Values estimated by a neural network for known or invented materials.

[ML-r²SCAN+rVV10] Pm-3m MgPd(110) on I41/amd TiO2(112) (remark: this method failed a lab check): work of separation = 1.18 J/m²
[ML-HSE06 with spin–orbit coupling] interface of In0.625Al0.375As with In0.1875Al0.8125As0.5Sb0.5, coherently strained to (001)-oriented InAs (remark: this method failed a lab check): electron barrier from the first layer into the second = 0.74 eV
[ML-r2SCAN] Ti2V3Mn [R-3m]: estimated band gap = 0.00 eV
[an ML model of a dielectric-dependent hybrid with spin–orbit coupling] interface of Sr0.5Pb0.5SnO3 with LaAl0.5Y0.5O3, coherently strained to (001)-oriented SrSn0.25Ti0.75O3 (remark: this method failed a lab check): electron barrier from the first layer into the second = 2.79 eV
[ML-r2SCAN] Ca9NiSn12Pt3 [P-3m1], neutral Ca-site vacancy, calcium chemical potential at its upper limit: defect formation energy = 2.44 eV
[ML-r²SCAN+rVV10 with HSE06 band edges] monolayer WSSe (S side down) on Co(0001) (remark: this method failed a lab check): electron barrier = 0.58 eV
[ML-r²SCAN+rVV10] Nb3GeC2 [P63/mmc]: estimated band gap = 0.00 eV
[ML-PBEsol] Mg2PtBi [I4/mmm]: bulk modulus = 66 GPa
[an ML model of a learned potential] non-crystalline Si33.1Mg4.5O45.5N16.8: density = 2.55 g/cm³
[ML-r²SCAN+rVV10 with HSE06 band edges] ML SnS in contact with Ru(10-11) (remark: this method failed a lab check): electron barrier = 0.66 eV
[ML-r2SCAN] Ba4Ca5Bi3O15 [P212121] (remark: without LO-TO splitting): top optical phonon = 611 cm⁻¹
[ML-r²SCAN with hybrid band edges] a-Be0.9In0.1O1.05–GaN interface (remark: a learned potential made the glass; this method failed a lab check): electron barrier = 1.50 eV
[ML-PBEsol] TaMn4 [I4/m]: shear modulus = 101 GPa
[ML-r2SCAN] KLiCuSi4O10 [P-1]: mean electron mass = 30 electron masses
[ML-HSE06] Ba2SrCoRhO6 [P2]: estimated band gap = 1.87 eV
[ML-r2SCAN] Bi5Al2Se2 [Cmce], Al and Se on each other's sites, charge: 0: energy to exchange two nearby atoms = 1.91 eV
[ML-r2SCAN] Pr7Sc7Al7Zn3Au4 [P4/nmm]: bulk modulus = 71 GPa
[ML-HSE06 with spin–orbit coupling] interface of In0.8125Ga0.1875As with Hg0.6875Cd0.3125Se, coherently strained to (001)-oriented InP (remark: this method failed a lab check): electron barrier from the first layer into the second = -0.51 eV
[ML-HSE06] Cu2BeSiTe4 [I-42m], In on Si's site (remark: further charges may be stable): transition level above valence band (0/-1) = 0.04 eV
[ML-r²SCAN+rVV10 with HSE06 band edges] Bi4Si3O12(110)/CuGaSe2(110): valence offset (film less substrate) = -2.32 eV
[ML-r2SCAN] Mg4Zn2Hg4Te5Se5 [P21/c], temperature: 300: mean lattice thermal conductivity with one isotope of each element at 300 K by the Boltzmann equation in r2SCAN = 0.63 W/(m K)
[an ML model of the study of adsorption in HSE06+D4 (starting from r²SCAN's structures)] Ti2Si5NiSn10 [Cmmm], (131) surface: adsorption energy of O by HSE06+D4 = -1.23 eV
[ML-r2SCAN] K2PbHgO4 [C2]: estimated band gap = 1.31 eV
[ML-r2SCAN] GaSm(ScO3)2 [R-3], neutral O-site vacancy, oxygen chemical potential at its upper limit: defect formation energy = 5.89 eV
[an ML model of a learned potential] non-crystalline gallium-germanium-antimony-selenium (7 at.% Ga, 10 at.% Ge, 4 at.% Sb and 79 at.% Se): density = 4.27 g/cm³
[ML-r²SCAN+rVV10 with HSE06 band edges] bcc W(110) on YNbO4(010) (remark: this method failed a lab check): electron barrier = 0.78 eV
[ML-RPBE] HfNi2Si2 (103) surface [I4/mmm]: adsorption energy of N by RPBE = -0.91 eV
[ML-r2SCAN] BaRh2O6 [P4/m]: estimated band gap = 0.00 eV
[ML-r²SCAN+rVV10] Ga3AsSe3 [Pmn21], T = 300 K: isotopically pure lattice thermal conductivity = 7.7 W/(m K)
[ML-r2SCAN] a-SiO2/a-HfO2 interface with Al–Y oxide interlayer (cation ratio 75:25) (remark: a learned potential made the glass; this method failed a lab check; the HfO2 is largely crystalline): threshold shift = -0.021 V
[ML-HSE06 with spin–orbit coupling] interface of Si0.46875Ge0.5Sn0.03125 with Si0.5625Ge0.4375, coherently strained to (001)-oriented Si0.65625Ge0.34375 (remark: this method failed a lab check): hole barrier from the first layer into the second = 0.18 eV
[ML-r²SCAN+U] CoZrTeO6 [P-31c], T = 300 K: isotopically pure lattice thermal conductivity = 4.9 W/(m K)